Surrogate-model predictions

monoclinic hafnium oxide, (Crᵢ + Fᵢ) complex / estimated HSE06 (remark: shallow levels aren't counted) / transition level above valence band (+3/+2): 1.16 eV